Wherever a method is named below, the value is a machine-learned estimate of what it would give, not a calculation or measurement. Some random noise has been added.

The short answer is that the ML-predicted HSE06 pair binding energy (neutral charge states, negative if unbound) for a pair of adjacent defects in WSe2 (P63/mmc) comprising S at a site normally held by Se and C on the Se sublattice is about 0.1 eV.
Going by ML-predicted HSE06, the pair binding strength (energy by which the neutral pair lies below its separate neutral constituents) for Si3N4 with the Cd_Si substitutional defect sitting right next to H substituting for N should be 4.5 eV.
The predicted defect-pair binding energy for the 1NN complex of a single F adatom with substitutional F on the S site in monolayer MoS2 (remark: all defects neutral), using ML-predicted HSE06, is about 1.8 eV.
For the nearest-neighbour pair of substitutional N on the C site and W substituting for Si in 3C-SiC, we find the ML-predicted HSE06 neutral binding energy (referenced to the two isolated neutral defects, positive if pairing is favoured) to be about 2.1 eV.
At the ML-predicted HSE06 level, the neutral-pair binding energy (positive when the pair is more stable than its separate neutral parts) for the first-neighbour pair formed by a single Al adatom and an added Na atom on top of the layer in monolayer WS2 is 1.45 eV.
